Calculated results with some random noise added

approximate r2SCAN gives the 0 state of Zn in interstitial configuration in YF3 (orthorhombic) a migration barrier (along [0 1 0]) of 0.67 eV.
approximate r2SCAN predicts that S on O moving with a neighbouring V_O in charge state +2 in SiO2 [P3221] (α-quartz) (remark: r2SCAN's barrier changed by +0.54 eV from the smaller supercell to the larger, so it may not be converged in the cell's size; The r2SCAN search in 72 sites also met a path whose top is at only about 2.7 eV; The lowest form's or the saddle's largest moves, in the smaller cell and then in HSE06, add up to over 0.8 Å, so HSE06's value is less sure) has a migration barrier (in all three dimensions) of 4 eV.
approximate r2SCAN gives As migration by the vacancy mechanism in Si2N2O [Cmc21] (orthorhombic, on N's site, paired with a vacancy of N, charge +1) (remark: The program warned of excitonic_instability at the lowest form or on the highest hop, so an electronic state may not be the lowest; At the highest saddle the closed shell isn't the lowest electronic state) a kinetic barrier to long-range diffusion (along [0 0 1]) of 4.05 eV.
approximate r2SCAN predicts that the interstitial Ru atom [+2] in YOF (rhombohedral) (remark: r2SCAN's barrier changed by +0.42 eV from the smaller supercell to the larger, so it may not be converged in the cell's size; In r2SCAN the search met a form with two or more host atoms on other elements' sites, 3.0 eV under the path's top; If the spin changes on the way, to 2 unpaired electrons, the barrier in r2SCAN could be as low as 4.18 eV; If the spin changes on the way, to 2 unpaired electrons, the barrier in HSE06 could be as low as 4.18 eV) has an energy barrier for diffusion (excluding formation) (within the (0 0 1) plane) of 4.38 eV.
approximate r2SCAN predicts that the +1 state of interstitial Ag atoms in ZnO [P63mc] (wurtzite) has a long-range migration barrier (within the (0 0 1) plane) of 0.19 eV.
approximate r2SCAN predicts that interstitial Be atoms, q = +2 in zinc-blende GaSb (remark: r2SCAN's barrier changed by +0.40 eV from the smaller supercell to the larger, so it may not be converged in the cell's size) has an activation energy for migration (in all three dimensions) of 0.4 eV.
approximate r2SCAN gives Br_int(-1) in BN [P63/mmc] (hexagonal) a diffusion barrier (within the (0 0 1) plane) of 0.15 eV.
approximate r2SCAN meta-GGA predicts that migration of the vanadium interstitial in θ-Al2O3 (q=+3, unpaired electrons: 2) has an energy barrier for migration along [0 1 0] of 0.39 eV.